Learned estimates of DFT results for materials that may not exist.

Calculations on F on Se's site in AgCuCdSiSe4 [I-4] with ML-r2SCAN with HSE06 band edges (remark: further charges may be stable) yield a transition level above valence band (0/-1) of 1.39 eV.

Calculations on Ge3C2S2 [P42/nmc] with ML-r2SCAN+D4 yield a predicted band gap of 0.27 eV.

With ML-DFT (r2SCAN), we obtain for the Pd–Rh antisite pair in Sc4RhPd2 [R-3m] (charge: 0) an energy to exchange two nearby atoms of -0.04 eV.

Calculations on a (010)-oriented Ca3Se2As5 surface [Pbcm] with ML-DFT (r2SCAN) yield a work function of 3.81 eV.

With ML-DFT (r2SCAN), we obtain for amorphous aluminum tellurium oxide (Al0.76Te0.24O1.62) (remark: a learned potential made the glass) a static dielectric constant of 10.6.

With ML-r2SCAN+rVV10, we obtain for the Fddd TiSi2(001)/P63/mmc AgCoO2(0001) interface (remark: this method failed a lab check) a work of separation of 2.34 J/m².

Calculations on the (11-20) surface of Be5TeO4 [R3m] with ML-r2SCAN+rVV10 yield an ionization potential of 4.77 eV.

Calculations on the Cu–Ti antisite pair in Sc4Ti3Cu [R-3m] (charge: 0) with ML-DFT (r2SCAN) yield an energy to exchange two nearby atoms of 0.03 eV.

Calculations on the F-43m SiC(110)/I41/amd Mo2N(101) interface with ML-r2SCAN+rVV10 (remark: this method failed a lab check) yield a work of separation of 4.47 J/m².

With an ML model of a learned potential, we obtain for amorphous Te-Ge-Ga (14 at.% Ge and 5 at.% Ga, balance Te) a density of 5.44 g/cm³.

Calculations on Rb2ZrO3 [Pnma] with ML-DFT (r2SCAN) yield a mean electron mass of 0.51 electron masses.

With ML-r2SCAN+rVV10, we obtain for amorphous Te-Ge-P (32 at.% Ge and 24 at.% P, balance Te) (remark: a learned potential made the glass) a Young's modulus of 28.1 GPa.

Calculations on HfCr10Ga6Ir3Ru [Immm] with ML-DFT (r2SCAN) yield a plasma frequency of 1.97 eV.

Calculations on Ni4B3 on ZnS(001) with ML-r2SCAN with HSE06 band edges (remark: this method failed a lab check) yield an electron barrier of 1.31 eV.

With an ML model of a dielectric-dependent hybrid with spin–orbit coupling, we obtain for SrTiO3/SrSnO3 on KTa0.25Sb0.75O3(001) (remark: this method failed a lab check) a hole barrier from the first layer into the second of 1.04 eV.

With ML-DFT (r2SCAN), we obtain for Ag2HfO3 [R-3c] a hole mass of 2.29 m_e.

With an ML model of the study of adsorption in HSE06 (starting from r2SCAN+rVV10's structures), we obtain for the (0001) surface of Y2Co17 [P63/mmc] an adsorption energy of O by HSE06 of -1.10 eV.

With ML-r2SCAN with hybrid band edges, we obtain for the InGaAs2–a-Zr0.7Be0.3O1.7 interface (remark: a learned potential made the glass; this method failed a lab check) an electron barrier of 2.57 eV.

Calculations on Na2Sn(SH)6 [R-3] with ML-r2SCAN+rVV10 yield a shear modulus of 9.2 GPa.

Calculations on MnFeGeO4 [Pnma] with ML-r2SCAN+U and HSE06 yield a static permittivity of 10.7.

With ML-DFT (r2SCAN), we obtain for Cr3Ni13 [Imma] a shear modulus of 102 GPa.

With ML-DFT (r2SCAN), we obtain for a (0001)-oriented Ca12Ga7FeN12 surface [P-31m] a work function of 3.35 eV.

Calculations on amorphous Se-As-Sb (28 at.% As and 25 at.% Sb, balance Se) with ML-r2SCAN+rVV10 (remark: a learned potential made the glass) yield a Young's modulus of 19.1 GPa.

With ML-hybrid DFT (HSE06), we obtain for MgRh3 [Pm-3m] a predicted band gap of 0.00 eV.